A fitted model's guesses (not simulated directly).

ML-DFT (r2SCAN) run on Al₂O₃ covered by BeNb, with 4.5 O/nm² at the interface (remark: a learned potential made the glass) finished: unrelaxed W_sep = 2.48 J m-2